A fitted model's guesses.

At the ML-DFT (r2SCAN) level, Pt2PdGa (space group I4/mmm) shows a bare intraband plasma frequency ħω_p of 5.01 eV.

At the ML-DFT (r2SCAN) level, La2Cu3Ir2 (space group C2/m) shows a bare intraband plasma frequency ħω_p of 3.30 eV.

At the ML-r²SCAN+rVV10 level, La18Bi6As11P6Se3 (space group P3m1) shows a bare intraband plasma frequency ħω_p of 2.31 eV.

At the ML-DFT (r2SCAN) level, AlZn10Mo2Ir (space group Amm2) shows a bare intraband plasma frequency ħω_p of 2.98 eV.

At the ML-DFT (r2SCAN) level, TaCoNi2 (space group I-4m2) shows a bare intraband plasma frequency ħω_p of 3.68 eV.

According to ML-DFT (r2SCAN), CuIrAg (space group C2/m) has a bare intraband plasma frequency ħω_p of 4.98 eV.

At the ML-DFT (r2SCAN) level, Sr2Rh4Mn3Ge (space group P-4m2) shows a bare intraband plasma frequency ħω_p of 2.69 eV.

According to ML-DFT (r2SCAN), TiPdCuMo (space group P-6m2) has a bare intraband plasma frequency ħω_p of 4.24 eV.